These calculated values have been blurred a little, so none is exact

BAs (F-43m), Zn migration by the interstitial mechanism, zinc-blende, charge 0 by approximate HSE06 (remark: In r2SCAN a form with the displaced host atom further from the guest, or the host further rearranged, lies up to 0.3 eV below the lowest compact form) → migration barrier (in all three dimensions) 1.1 eV
4H-silicon carbide, pair made of substitutional Cl on the C site and substitutional vanadium on the Si site by approximate HSE06 → transition level above valence band (+1/0) 3.03 eV
diamond-cubic germanium (#227), (Al_Ge + In_Ge) complex by approximate HSE06 → binding energy (positive if they attract) (between neutral defects) -0.06 eV
ferroelectric orthorhombic hafnium oxide, (Mg_Hf + Ta_Hf) complex by approximate HSE06 (remark: the host may rearrange around Mg_Hf–Ta_Hf(+2); a lower state of Mg_Hf–Ta_Hf(+2) may be missing; the host may rearrange around Mg_Hf(+1)) → binding energy (positive if they attract) (Mg_Hf(+1) + Ta_Hf(+1) → Mg_Hf–Ta_Hf(+2)) 0.97 eV
α-alumina (#167), (C_O + Hf_Al) complex by approximate HSE06 (remark: C_O–Hf_Al(+7) may not be converged; the host may rearrange around C_O–Hf_Al(+7); C_O(+6) may not be converged) → binding energy (positive if they attract) (C_O(+6) + Hf_Al(+1) → C_O–Hf_Al(+7)) -1.86 eV
B4 zinc oxide, (Ga_Zn + V_Zn) complex by approximate HSE06 → binding energy (positive if they attract) (Fermi level at the valence band's top) -0.3 eV
hafnon (hafnium silicate), (P_Si + V_Si) complex by approximate HSE06 (remark: P_Si–v_Si(-3) may not be converged; P_Si–v_Si can rearrange into a lower defect; v_Si(-4) may not be converged; v_Si can rearrange into a lower defect) → binding energy (positive if they attract) (Fermi level at mid-gap) 0.82 eV
cubic boron nitride, (Be_B + S_N) complex by approximate HSE06 → binding energy (positive if they attract) (between neutral defects) 6.82 eV
ZrSiO4 (zirconium silicate) (#141), (F_O + Y_Zr) complex by approximate HSE06 → binding energy (positive if they attract) (Fermi level at mid-gap) 0.58 eV
BeO (beryllium oxide) (#186), Ta hopping between interstitial positions, wurtzite, q=+2, unpaired electrons: 1 by approximate HSE06 → migration barrier (within the (0 0 1) plane) 2.21 eV
diamond (carbon), (Al_C + Al_C) complex by approximate HSE06 → transition level above valence band (-1/-2) 4.62 eV
diamond cubic silicon (#227), (Ge_Si + Te_Si) complex by approximate HSE06 → binding energy (positive if they attract) (Ge_Si(0) + Te_Si(+2) → Ge_Si–Te_Si(+2)) 0.34 eV
quartz (silica) (#154), (C_O + S_O) complex by approximate HSE06 (remark: the host may rearrange around C_O–S_O(+2)) → transition level above valence band (+2/+1) 2.05 eV
HfZrO4 (Pc), La on Hf's site next to W on Hf's site, an ordered alloy by approximate HSE06 → binding energy (positive if they attract) (La_Hf(0) + W_Hf(+2) → La_Hf–W_Hf(+2)) 0.51 eV
bixbyite indium oxide, (C_O + Hf_In) complex by approximate HSE06 (remark: the host may rearrange around C_O–Hf_In(+5); C_O–Hf_In(+5) may not be converged; C_O–Hf_In(+2) has rearranged away from the named sites) → transition level above valence band (+5/+2) 1.73 eV
2H-molybdenum disulfide (#194), Re_Mo by approximate HSE06 (remark: the donor level of Re_Mo is probably too deep; at or just beyond a band edge in HSE06) → transition level below conduction band (0/-1) 0.12 eV
La2O3 (P-3m1), Al migration by the interstitial mechanism, hexagonal, charge +1 by approximate HSE06 (remark: The lowest form's or the saddle's largest moves, in the smaller cell and then in HSE06, add up to over 0.8 Å, so HSE06's value is less sure) → migration barrier (within the (0 0 1) plane) 1.07 eV
hexagonal gallium nitride, (Cd_Ga + Mg_Ga) complex by approximate HSE06 → binding energy (positive if they attract) (Cd_Ga(0) + Mg_Ga(0) → Cd_Ga–Mg_Ga(0)) 0.08 eV
GeO2 (germanium dioxide) (#152), Ti hopping between interstitial positions, α-quartz, q=+2 by approximate r2SCAN (remark: At the highest saddle the closed shell isn't the lowest electronic state) → migration barrier (in all three dimensions) 2.41 eV
anatase titanium dioxide, (V_Ti + H_i) complex by approximate HSE06 (remark: the host may rearrange around v_Ti–H_i(+1); the host may rearrange around v_Ti(0)) → binding energy (positive if they attract) (v_Ti(0) + H_i(+1) → v_Ti–H_i(+1)) 0.38 eV
monoclinic zirconia, (Hf_Zr + Ti_Zr) complex by approximate HSE06 → binding energy (positive if they attract) (Hf_Zr(0) + Ti_Zr(-2) → Hf_Zr–Ti_Zr(-2)) 0.36 eV
wurtzite aluminum nitride (#186), (Ca_Al + Li_Al) complex by approximate HSE06 (remark: the host may rearrange around Ca_Al–Li_Al(+1)) → binding energy (positive if they attract) (Ca_Al(0) + Li_Al(+1) → Ca_Al–Li_Al(+1)) 1.24 eV
zinc-blende cadmium telluride, (Ag_Cd + Cl_Te) complex by approximate HSE06 → binding energy (positive if they attract) (between neutral defects) 1.68 eV
InGaZnO4 (IGZO) (#10), (Al_Ga + Sn_In) complex, chemically ordered alloy by approximate HSE06 → binding energy (positive if they attract) (Fermi level at the valence band's top) -0.26 eV